Estimates for ideal, clean interfaces

P63/mmc Ru(0001)/I-42d ZnSiAs2(110) interface
functional: ML-predicted r2SCAN+rVV10
remark: this method failed a lab check: work of separation
work of separation: 2.74 J/m²

P63/mcm Ta5N6(10-10)/R-3m PdCoO2(0001) interface
functional: ML-predicted r2SCAN+rVV10
work of separation: 4.88 J/m²

Cmcm TiSi2(001)/P63/mmc Sr(10-11) interface
functional: ML-predicted r2SCAN+rVV10
work of separation: 1.52 J/m²

P63/mmc Mo2GaC(10-10) on Im-3m Mo(100)
functional: ML-predicted r2SCAN+rVV10
work of separation: 3.78 J/m²

La(001) bonded to TaN-terminated ε-TaN-type TaN(0001)
functional: ML-predicted r2SCAN+rVV10
remark: this method has passed no lab check, and failed one on pairs that react
work of separation: 3.44 J/m²

I4/mmm Ba2SnO4(001)/I4/mmm Sr4P2O(001) interface
functional: ML-predicted r2SCAN+rVV10
work of separation: 0.84 J/m²

Fm-3m TiN(100) on P63mc KSnAs(10-10)
functional: ML-predicted r2SCAN+rVV10
remark: this method failed a lab check: work of separation
work of separation: 0.67 J/m²

Fm-3m HfN(100)/P-3m1 HfS2(0001) interface
functional: ML-predicted r2SCAN+rVV10
remark: this method failed a lab check: work of separation
work of separation: 1.65 J/m²

I4/mcm Ta2Si(112)/Fm-3m Al(100) interface
functional: ML-predicted r2SCAN+rVV10
work of separation: 3.33 J/m²

P3221 SiO2(10-10)/R-3 MnTiO3(01-12) interface
functional: ML-predicted r2SCAN+rVV10
work of separation: 3.68 J/m²

Im-3m Mo(111)/P63/mcm Sc5Si3(10-10) interface
functional: ML-predicted r2SCAN+rVV10
work of separation: 3.68 J/m²

Fm-3m TiC(100)/Pm-3m RbGeI3(100) interface
functional: ML-predicted r2SCAN+rVV10
remark: this method failed a lab check: work of separation
work of separation: 0.45 J/m²

P42/mnm RuO2(100) on P-1 CaGe2O5(100)
functional: ML-predicted r2SCAN+rVV10
remark: this method failed a lab check: work of separation
work of separation: 1.21 J/m²

R-3m Bi3Se4(0001)/Pm-3n Nb3Au(111) interface
functional: ML-predicted r2SCAN+rVV10
work of separation: 3.33 J/m²

Pm-3n V3Si(100)/I4/m Ta4N5(100) interface
functional: ML-predicted r2SCAN+rVV10
work of separation: 3.48 J/m²

Im-3m Li(110)/P4132 Ta3Al2C(100) interface
functional: ML-predicted r2SCAN+rVV10
work of separation: 2.48 J/m²